Estimated by a model fitted to DFT

Compound & Space group & System & Theory & Remark & Result \\
\hline
orthorhombic Si2N2O & - & first-neighbour pair formed by P substituting for Si and the Cl-on-O substitution & estimated HSE06 & - & equilibrium binding energy at the valence band's top -0.74 eV \\
alpha-quartz SiO2 & - & Ga_Si-H_i complex & surrogate HSE06 & - & binding energy (positive if they attract) (Ga_Si(0) + H_i(+1) → Ga_Si–H_i(+1)) 0.66 eV \\
ZrO2 & P42/nmc & interstitial Al in charge state +3, tetragonal & ML-predicted r2SCAN & - & diffusion barrier 2.19 eV \\
monoclinic HfO2 & - & Li at an interstitial site and the Cu interstitial side by side & surrogate HSE06 & shallow levels aren't counted & 0/-2 level relative to the VBM 5.6 eV \\
beta-Ga₂O₃ & - & vanadium interstitial defect neighboring Ga-site Si & estimated DFT-HSE06 & - & E_b for Si_Ga• + vanadiumᵢ• -> (Si_Ga-vanadiumᵢ)•• (isolated defects minus complex) -0.38 eV \\
wurtzite GaN & - & Sn substituting for Ga next to interstitial Li & ML-estimated HSE06 & - & association energy for Sn_Ga(+1) + Li_i(+1) → Sn_Ga–Li_i(+2) -0.45 eV \\
tetragonal SrTiO3 & I4/mcm & interstitial F beside interstitial Cr & surrogate HSE06 & - & charge-conserving binding energy for Cr_i(+3) + F_i(0) → Cr_i–F_i(+3) 0.31 eV \\
α-Al2O3 & - & nearest-neighbour configuration of a vacancy on the Al sublattice and a vacant Al site & ML-estimated HSE06 & - & neutral complex dissociation energy 1.46 eV \\
Y2O3 & Ia-3 & Cl in interstitial configuration with charge +1, bixbyite & ML-r2SCAN & - & energy barrier for diffusion (excluding formation) 1.68 eV \\
crystalline InGaZnO4, with Ga and Zn ordered in rows & - & nearest-neighbor pair of a vacant gallium site and a vacancy on the gallium site & estimated HSE06 & - & neutral binding energy 1.19 eV \\
rutile TiO2 & - & Y_Ti-V_Ti pair with charge -5 & estimated r2SCAN & - & hopping barrier for long-range diffusion 1.98 eV \\
diamond (C) & - & single Li interstitial immediately neighbouring a single Be interstitial & surrogate HSE06 & - & stabilization energy of the pair in Be_i(0) + Li_i(+1) → Be_i–Li_i(+1) 1.32 eV \\